Properties predicted by machine learning for real and hypothetical materials (not calculations):

| Crystal | Space group | Case | Functional | Result |
|---|---|---|---|---|
| O₂₁P₆RuTa₂ | P2₁/c | evaluated at temperature T = 300 K | ML-r²SCAN | lattice thermal conductivity κ_pure of isotopically pure material 1.67 W/m·K |
| Cu₂Se₄SiZn | I-42m | - | ML-r2SCAN+rVV10 | isotopically pure average lattice thermal conductivity at room temperature (r2SCAN, BTE) 5.8 W/m·K |
| Cs₂HfO₁₂Se₃ | R-3m | - | ML-r²SCAN | isotopically pure average lattice thermal conductivity at room temperature (r2SCAN, BTE) 1.54 W/m·K |
| Cd₂O₇P₂ | P-1 | evaluated at temperature T = 300 K | ML-r2SCAN+U | lattice thermal conductivity κ_pure of isotopically pure material 1.65 W/m·K |
| AlCsS₂ | I4/mcm | evaluated at temperature T = 300 K | ML-r²SCAN | lattice thermal conductivity κ_pure of isotopically pure material 3.8 W/m·K |
| Sb₃ScTe₆ | P2₁/c | - | ML-r²SCAN | isotopically pure average lattice thermal conductivity at room temperature (r2SCAN, BTE) 0.77 W/m·K |
| BaAl2Se2S2 | Cccm | at 300 K | ML-r2SCAN+rVV10 | lattice thermal conductivity κ_pure of isotopically pure material 3.11 W/m·K |
| Rb₄S₈Sc₃Y | R-3m | temperature: 300 | ML-r2SCAN+rVV10 | isotopically pure average lattice thermal conductivity at room temperature (r2SCAN, BTE) 3.23 W/m·K |
| Rb3Be3Cd2Pd3Cl19 | C2/c | at 300 K | ML-r²SCAN | lattice thermal conductivity κ_pure of isotopically pure material 0.38 W/m·K |
| Cs₄O₄Pb | P-1 | evaluated at temperature T = 300 K | ML-r²SCAN | lattice thermal conductivity κ_pure of isotopically pure material 0.54 W/m·K |
| Zn3Co2B3As2O15 | R-3m | at 300 K | ML-r2SCAN+U | lattice thermal conductivity κ_pure of isotopically pure material 8.4 W/m·K |
| AsNO2F6 | P21/c | at 300 K | ML-r2SCAN+rVV10 | lattice thermal conductivity κ_pure of isotopically pure material 1.05 W/m·K |
| Ca₂Nb₅O₂₅P₅Sr₃ | I222 | evaluated at temperature T = 300 K | ML-r2SCAN+U | lattice thermal conductivity κ_pure of isotopically pure material 1.77 W/m·K |
| AlMnSe₇Y₃ | P6₃ | evaluated at temperature T = 300 K | ML-r²SCAN | lattice thermal conductivity κ_pure of isotopically pure material 1.08 W/m·K |
| CsO₈PtS₂ | P-1 | evaluated at temperature T = 300 K | ML-r²SCAN | lattice thermal conductivity κ_pure of isotopically pure material 1.25 W/m·K |
| Cu₄Ge₃Mn₃O₁₄ | Pmm2 | evaluated at temperature T = 300 K | ML-r2SCAN+U | lattice thermal conductivity κ_pure of isotopically pure material 4.3 W/m·K |